crystal, space group, system, method, remark, (−1/0) defect level above the top of the valence band [eV]
Sr3Al3Ge2SbO14, P321, substitutional lithium on the strontium site (Li_Sr), ML-DD-RSH-CAM, further charges may be stable, 2.60
Sr4RhTaO8, Cmmm, substitutional niobium on the tantalum site (Nb_Ta), ML-r2SCAN with HSE06 band edges, further charges may be stable, 3.00
RaTe2, I4/mcm, N on Te's site, ML-DD-RSH-CAM, further charges may be stable, 0.61
magnesium metagermanate, C2/c, substitutional nitrogen on the germanium site (N_Ge), ML-r2SCAN with HSE06 band edges, further charges may be stable, 3.09
phosphorus, Cmce, substitutional germanium impurity (Ge_P), ML-r2SCAN+rVV10 with HSE06 band edges, further charges may be stable, 0.02
CuGa2AsTe2, I-4m2, As on Te's site, ML-DD-RSH-CAM, further charges may be stable, 0.09
Zn2SnO4, Imma, Mn on Sn's site, ML-r2SCAN with HSE06 band edges, further charges may be stable, 2.45
Y2InGaTe6, Cmc21, tellurium antisite on the indium site (Te_In), ML-r2SCAN+rVV10 with HSE06 band edges, further charges may be stable, 0.67